Task: estimate the ML-DFT (r2SCAN) result for Cl₂HgMn₆Ni in P4/mmm.
Answer: estimated energy gap 0.00 eV

Task: estimate the ML-hybrid DFT (HSE06) result for BiIn₂O₆Y in Pmn2₁.
Answer: estimated energy gap 3.87 eV

Task: estimate the ML-r2SCAN+rVV10 with HSE06 band edges result for the W(110)–rutile-type MgF₂(110) interface.
Answer: n-type Schottky barrier 2.86 eV

Task: estimate the ML-r2SCAN with hybrid band edges result for amorphous Hf0.9Mg0.1O1.38N0.35 on Si (remark: a learned potential made the glass; this method failed a lab check).
Answer: conduction-edge offset (insulator minus the semiconductor) 1.22 eV

Task: estimate the ML-DFT (r2SCAN) result for Al₃Cr₉Pr₅Sn₃ in Pmc2₁.
Answer: shear modulus G 43.2 GPa

Task: estimate the ML-r2SCAN+rVV10 result for P6₃/mmc GaS(0001) deposited on P4/nmm AcOCl(001) (remark: this method failed a lab check).
Answer: work of interfacial separation 0.25 J/m^2

Task: estimate the ML-r2SCAN, quasi-harmonic to first order result for C₃TaTi₂ in Immm.
Answer: α_V/3 at 300 K (r2SCAN) 5.8 ×10⁻⁶ K⁻¹

Task: estimate the ML-HSE06 + SOC result for the Cd₀.₅Mg₀.₅Se₀.₃₇₅Te₀.₆₂₅/In₀.₆₈₇₅Al₀.₃₁₂₅As₀.₆₂₅P₀.₃₇₅ heterojunction (substrate: AlAs₀.₅₅Sb₀.₄₅(001)) (remark: this method failed a lab check).
Answer: band offset CBM(second layer) − CBM(first layer) -0.37 eV

Task: estimate the ML-r2SCAN on a learned potential's paths result for C migration by the vacancy mechanism in Mn3RuC4 in Pm-3m (path: the easiest).
Answer: E_m 2.01 eV

Task: estimate the ML-DFT (r2SCAN) result for the (111) surface of Ti3Ta2B6 in Cmmm.
Answer: surface energy σ 3.32 J/m^2

Q: What does ML-DFT (r2SCAN) give for Sc2MgHf2 in R-3m?
A: The estimated energy gap is 0.00 eV.

Q: What does ML-DFT (r2SCAN) give for amorphous 74.2SiO₂·20.1Al₂O₃·5.7La₂O₃ (remark: a learned potential made the glass)?
A: The estimated electronic gap counting tail states is 4.32 eV.

Q: What does ML-DFT (r2SCAN) give for Ir₂Si₃ in R-3c?
A: The electrical resistivity at 300 K is 50 μΩ cm.

Task: estimate the ML-r2SCAN+rVV10 result for Cs₂NiP₂S₇V in P-1.
Answer: electron effective mass m* 13.6 mₑ

Task: estimate the ML-DFT (r2SCAN) result for MoHf on amorphous HfO2 (remark: a learned potential made the glass).
Answer: rigid work of separation 3.55 J/m^2

Q: What does ML-DFT (r2SCAN) give for a stack with a mixed oxide of germanium (75%) and zirconium (25%) between amorphous SiO₂ and amorphous HfO₂ (remark: a learned potential made the glass; this method failed a lab check; the HfO2 is largely crystalline)?
A: The shift in threshold voltage is -0.076 V.